Values estimated by a neural network (not calculations):

Crystal & Functional & Remark & Electron injection barrier [eV] \\
\hline
a-Be₂Ta₂O₇/4H-SiC insulator-semiconductor interface & ML-r2SCAN with hybrid band edges & a learned potential made the glass; this method failed a lab check & 0.54 \\
a-Si₀.₆Ti₀.₄O₂/GaN insulator-semiconductor interface & ML-r2SCAN with hybrid band edges & a learned potential made the glass; this method failed a lab check & 1.83 \\
amorphous P2O5 on GaN & ML-r2SCAN with hybrid band edges & a learned potential made the glass; this method failed a lab check & 4.82 \\
a-P₂O₃/Si insulator-semiconductor interface & ML-r2SCAN with hybrid band edges & a learned potential made the glass; this method failed a lab check & 3.84 \\
a-Ti₀.₈Ga₀.₂S₁.₆₃N₀.₁₈/GaN insulator-semiconductor interface & ML-r2SCAN with hybrid band edges & a learned potential made the glass; this method failed a lab check & 0.59 \\
amorphous Hf0.6Ca0.4O1.6 on 4H-SiC & ML-r2SCAN with hybrid band edges & a learned potential made the glass; this method failed a lab check & 0.50 \\
a-Sn₀.₆Zr₀.₄O₂/GaN insulator-semiconductor interface & ML-r2SCAN with hybrid band edges & a learned potential made the glass; this method failed a lab check & -0.27 \\
a-Ga₀.₉Sr₀.₁O₁.₄₅/AlGaAs₂ insulator-semiconductor interface & ML-r2SCAN with hybrid band edges & a learned potential made the glass; this method failed a lab check & -0.61 \\
a-Zr₀.₉Ga₀.₁O₁.₉₅/ML WSe₂ insulator-semiconductor interface & ML-r2SCAN with hybrid band edges & a learned potential made the glass; this method failed a lab check & 1.05 \\
a-Hf₀.₆Ga₀.₄O₁.₈/InGaP₂ insulator-semiconductor interface & ML-r2SCAN with hybrid band edges & a learned potential made the glass; this method failed a lab check & 1.48 \\
amorphous Ca0.9Al0.1O1.05 on Si & ML-r2SCAN with hybrid band edges & a learned potential made the glass; this method failed a lab check & 1.27 \\
a-Zr₀.₇Sm₀.₃O₁.₈₅/Si insulator-semiconductor interface & ML-r2SCAN with hybrid band edges & a learned potential made the glass; this method failed a lab check; 4f levels left out & 1.37 \\
a-TiO₀.₈P₀.₈/4H-SiC insulator-semiconductor interface & ML-r2SCAN with hybrid band edges & a learned potential made the glass; this method failed a lab check & -0.25 \\
a-Si₀.₈Zr₀.₂O₂/InAlAs₂ insulator-semiconductor interface & ML-r2SCAN with hybrid band edges & a learned potential made the glass; this method failed a lab check & 2.94 \\
a-La₀.₆Hf₀.₄O₁.₇/Si insulator-semiconductor interface & ML-r2SCAN with hybrid band edges & a learned potential made the glass; this method failed a lab check & 1.82 \\
amorphous HfMgO3 on monolayer WS2 & ML-r2SCAN with hybrid band edges & a learned potential made the glass; this method failed a lab check & 2.60 \\
a-Sc₀.₉La₀.₁O₀.₉₁N₀.₃₉/4H-SiC insulator-semiconductor interface & ML-r2SCAN with hybrid band edges & a learned potential made the glass; this method failed a lab check & 0.03 \\
a-Ca₀.₅Lu₀.₅O₁.₀₇N₀.₁₂/GaN insulator-semiconductor interface & ML-r2SCAN with hybrid band edges & a learned potential made the glass; this method failed a lab check & 1.06 \\
a-Ta₀.₆Al₀.₄O₂.₁/InGaAs₂ insulator-semiconductor interface & ML-r2SCAN with hybrid band edges & a learned potential made the glass; this method failed a lab check & 2.46 \\
a-Mg₀.₈Ta₀.₂O₁.₁₁N₀.₁₂/GaN insulator-semiconductor interface & ML-r2SCAN with hybrid band edges & a learned potential made the glass; this method failed a lab check & 1.27 \\
a-Ta₂Zr₂O₉/ML MoS₂ insulator-semiconductor interface & ML-r2SCAN with hybrid band edges & a learned potential made the glass; this method failed a lab check & 1.42 \\
a-Sn₀.₈Al₀.₂O₁.₃₈N₀.₃₅/4H-SiC insulator-semiconductor interface & ML-r2SCAN with hybrid band edges & a learned potential made the glass; this method failed a lab check & -1.51 \\
a-Zr₀.₉P₀.₁O₂.₀₅/ML MoS₂ insulator-semiconductor interface & ML-r2SCAN with hybrid band edges & a learned potential made the glass; this method failed a lab check & 1.89 \\
a-Al₀.₈Si₀.₂N₁.₀₇/GaN insulator-semiconductor interface & ML-r2SCAN with hybrid band edges & a learned potential made the glass; this method failed a lab check & 1.28 \\
amorphous Si0.8Al0.2O1.38N0.35 on monolayer MoSe2 & ML-r2SCAN with hybrid band edges & a learned potential made the glass; this method failed a lab check & 2.25 \\
amorphous Hf0.6P0.4O1.6N0.4 on InGaSb2 & ML-r2SCAN with hybrid band edges & a learned potential made the glass; this method failed a lab check & 3.27 \\
amorphous Nb1O2.14N0.24 on GaN & ML-r2SCAN with hybrid band edges & a learned potential made the glass; this method failed a lab check & 0.56 \\
a-Y₀.₆Ga₀.₄O₁.₅/Si insulator-semiconductor interface & ML-r2SCAN with hybrid band edges & a learned potential made the glass; this method failed a lab check & 1.01 \\
amorphous Lu2O3 on 3C-SiC & ML-r2SCAN with hybrid band edges & a learned potential made the glass; this method failed a lab check & 2.71 \\
amorphous Dy1O0.86N0.1 on 4H-SiC & ML-r2SCAN with hybrid band edges & a learned potential made the glass; this method failed a lab check; 4f levels left out & -0.43 \\
a-Sr₀.₆Sm₀.₄O₁.₂/4H-SiC insulator-semiconductor interface & ML-r2SCAN with hybrid band edges & a learned potential made the glass; this method failed a lab check; 4f levels left out & -0.56 \\
amorphous Sr0.6Nb0.4O1.6 on InAs & ML-r2SCAN with hybrid band edges & a learned potential made the glass; this method failed a lab check & 3.06 \\